Learned estimates of DFT results.

Compound  Symmetry  Case  Method  Remark  Result
Rh4AlSi3  R3  -  ML-DFT (PBEsol)  -  shear modulus 80 GPa
TiMo2ZnC2  P63/mmc  -  ML-DFT (r2SCAN)  -  resistivity at 300 K 66 μΩ cm
Si1−xGex (x = 0.09375)–Si1−xGex (x = 0.53125) heterointerface, coherently strained to (001)-oriented Si0.75Ge0.25  -  -  ML-HSE06 with spin–orbit coupling  this method failed a lab check  hole barrier from the first layer into the second -0.4 eV
ScAl3N4  Cm  -  ML-DFT (r2SCAN)  -  formation energy -1.6 eV per atom
La2PtSi3  Fmmm  (111) surface plane  ML-RPBE  -  adsorption energy of OH by RPBE -1.2 eV
film of AgInO2 (01-12) on PtSi (100)  -  -  ML-r2SCAN+rVV10  this method failed a lab check  work of separation 2.1 J/m²
Ca2LaMnO6  P-1  (1-12) surface plane  ML-DFT (r2SCAN)  -  ionization potential 5.3 eV
Fe2Ni3PO11  P4/mmm  -  ML-r2SCAN+U  -  bulk modulus 179 GPa
Cr3Rh/a-Al2O3 interface  -  -  ML-DFT (r2SCAN)  a learned potential made the glass  unrelaxed work of separation 2.1 J/m²
CaIn2P2  P6_3/mmc  Si(P) center, at the defect's most favorable μ limit  ML-r2SCAN with HSE06 band edges  further charges may be stable  formation energy with Fermi level in mid gap 0.2 eV
V3B4 (001)/Te (10-10) Schottky contact  -  -  ML-r2SCAN+rVV10 with HSE06 band edges  this method failed a lab check  electron barrier 0.2 eV
Al (100)–GeS monolayer interface  -  -  ML-r2SCAN+rVV10 with HSE06 band edges  this method failed a lab check  electron barrier 0.9 eV